Rough figures, taken from calculations and perturbed at random.

For a system consisting of F as an interstitial at the interface of Si0.5Ge0.5 on Si(001) (0.84×10¹⁴ per cm²) (remark: the alloy is an ordered stand-in), the approximate DFT-r2SCAN energy of segregation from the silicon interior to the interface is 0.05 eV.
Note on the GaS/WSe2 vdW heterojunction (remark: this method failed a lab check: barrier for holes): valence-band offset (WSe2 minus GaS) with approximate r2SCAN+rVV10 with HSE06 band edges is about 1.4 eV.
Next is the N–Zn complex (N_{O}–Zn_{Sn}) in rutile SnO2, where approximate DFT-HSE06 puts the transition level (2+/0) below Ec at 0.33 eV.
For a system consisting of the ZnPS3/GaS vdW heterojunction, the approximate r2SCAN+rVV10 with HSE06 band edges conduction-band offset (ZnPS3 minus GaS) is 0.4 eV.
With exchange and correlation described by approximate DFT-r2SCAN, the 2D migration barrier in the (0 0 1) plane for vacancy-mediated Au diffusion on the Ta sublattice in WC-type TaN is about 2.9 eV.
We consider Ti hopping between interstitial positions in α-quartz GeO2 (doubly positive) (remark: At the highest saddle the closed shell isn't the lowest electronic state), for which the approximate DFT-r2SCAN energy barrier for three-dimensional migration is about 2.08 eV.
According to approximate r2SCAN with hybrid band edges, the valence-band offset (GaN minus La0.7B0.3O1.5) for amorphous La0.7B0.3O1.5 on GaN (remark: a learned potential made the glass) equals 1.0 eV.
Approximate DFT-r2SCAN | B incorporated on Al or Ga sites at the AlAs/GaAs(001) heterojunction interface (areal density 1.56 × 10¹⁴ cm⁻²) | segregation energy from bulk GaAs | -0.05 eV
With exchange and correlation described by approximate r2SCAN+rVV10 with HSE06 band edges, the φBp for ZrH2(101)/Nd2O2Te(101) (remark: this method failed a lab check: a barrier's change between two metals on one substrate; 4f levels left out) is about 1.80 eV.
Result for the 1L phosphorene/VS2 interface (remark: this method failed a lab check: a barrier's change between two contacts, against spectra), approximate r2SCAN+rVV10 with HSE06 band edges level, φBn: about 0.92 eV.
System: the Sr–W complex (Sr_{Hf}–W_{Hf}) in HfZrO4 (Pc, long-range-ordered alloy) (remark: the host may rearrange around Sr_Hf–W_Hf(+2)); functional: approximate DFT-HSE06; pair binding energy ((Sr_{Hf}-W_{Hf})•• formed from Sr_{Hf}× + W_{Hf}••, energy released on pairing): about 0.6 eV.
In the case of a V3Sb/diamond(110) Schottky junction (remark: this method failed its lab check), the φBn from approximate r2SCAN with HSE06 band edges is 4.13 eV.
With exchange and correlation described by approximate r2SCAN (Ansatz, on VASP's structure), the impurity segregation energy from the bulk for the B dopant occupying Si site 3 in plane 1 of an amorphous Co0.50Si0.50 contact to Si (3 Co and 2 Si nearest neighbors, sample 4) is 0.3 eV.
